# Estimates from a network trained on simulations for real and hypothetical materials

ML-DFT-r2SCAN predicts that Co1 Nb8 O9 (space group No. 47) has a bare plasma frequency ωpl of 2.9 eV. ML-DFT-r2SCAN gives Cu2 O5 Sr2 (space group No. 46) a bare plasma frequency ωpl of 1.4 eV. ML-DFT-r2SCAN gives Sn4 Ta1 Ti1 (space group No. 140) a bare plasma frequency ωpl of 3.5 eV. ML-DFT-r2SCAN predicts that Fe6 Hf1 Zr5 (space group No. 65) has a bare plasma frequency ωpl of 3.8 eV. ML-DFT-r2SCAN predicts that Y9Mn14Ge21Pd18 (space group P2) has a bare plasma frequency ωpl of 2.1 eV. ML-DFT-r2SCAN gives Co2 Fe1 Pt6 (space group No. 69) a bare plasma frequency ωpl of 6.2 eV. ML-DFT-r2SCAN predicts that Ti3SiN (space group Cmcm) has a bare plasma frequency ωpl of 3.4 eV. ML-DFT-r2SCAN predicts that MgTiRuIr (space group F-43m) has a bare plasma frequency ωpl of 5.8 eV. ML-DFT-r2SCAN predicts that Pd1 Pt2 Rh8 (space group No. 12) has a bare plasma frequency ωpl of 6.2 eV. ML-r2SCAN+rVV10 predicts that Ag2 Ba1 Bi2 (space group No. 139) has a bare plasma frequency ωpl of 3.9 eV. ML-DFT-r2SCAN predicts that Au1 Fe5 Pt4 (space group No. 123) has a bare plasma frequency ωpl of 6.2 eV. ML-r2SCAN+rVV10 predicts that Se10 Ta4 V1 (space group No. 8) has a bare plasma frequency ωpl of 1.4 eV. ML-DFT-r2SCAN gives Er1 In1 Sc1 (space group No. 194) a bare plasma frequency ωpl of 3.0 eV. ML-DFT-r2SCAN gives MnPd5As (space group P4/mmm) a bare plasma frequency ωpl of 4.7 eV. ML-DFT-r2SCAN predicts that C1 Ge1 Zn1 (space group No. 1) has a bare plasma frequency ωpl of 3.0 eV. ML-DFT-r2SCAN gives Pd5 Te1 Ti6 (space group No. 71) a bare plasma frequency ωpl of 3.1 eV. ML-DFT-r2SCAN gives Pt3 Se4 (space group No. 227) a bare plasma frequency ωpl of 2.5 eV. ML-DFT-r2SCAN gives Cr7 Mn3 Pd4 Rh21 W1 (space group No. 12) a bare plasma frequency ωpl of 2.8 eV. ML-DFT-r2SCAN predicts that MnIr3Ge2 (space group P63/mmc) has a bare plasma frequency ωpl of 4.2 eV. ML-DFT-r2SCAN gives Mo4 N3 Ti1 V1 Zr2 (space group No. 123) a bare plasma frequency ωpl of 4.6 eV. ML-DFT-r2SCAN predicts that CaY2In3 (space group P4/mmm) has a bare plasma frequency ωpl of 3.7 eV. ML-DFT-r2SCAN predicts that Co1 Ir3 W4 (space group No. 25) has a bare plasma frequency ωpl of 4.6 eV. ML-r2SCAN+U gives Cu2 O6 Os1 Ta1 (space group No. 148) a bare plasma frequency ωpl of 1.6 eV. ML-r2SCAN+U gives O7 Pu1 Si2 Yb1 (space group No. 5) a bare plasma frequency ωpl of 0.3 eV.